Surrogate-model predictions

* I4/mcm Nb5Ge3(110) on Pnma Co2Si(100): surrogate r²SCAN+rVV10 ideal work of separation 4.97 J/m^2
* CoGa(110) on top of SrZn2As2(0001): surrogate r²SCAN+rVV10 (remark: this method failed a lab check: work of separation) ideal work of separation 1.47 J/m^2
* Sn(110) on top of SrSi6N8(110): surrogate r²SCAN+rVV10 (remark: this method failed a lab check: work of separation) ideal work of separation 1.6 J/m^2
* HfMo2(110) on top of TaN(10-10) [P-6m2]: surrogate r²SCAN+rVV10 ideal work of separation 3.85 J/m^2
* I4/mmm Hf3Te2(001) on I4/mcm Ta2Ni(110): surrogate r²SCAN+rVV10 ideal work of separation 1.89 J/m^2
* DyCl3(001) on top of Ba2BiSbO6(01-12): surrogate r²SCAN+rVV10 ideal work of separation 0.33 J/m^2
* β-Co(111) on top of SrO(100): surrogate r²SCAN+rVV10 (remark: this method failed a lab check: work of separation) ideal work of separation 0.86 J/m^2
* I41md NbAs(001) on I4/mmm Pt2Si(101): surrogate r²SCAN+rVV10 ideal work of separation 4.13 J/m^2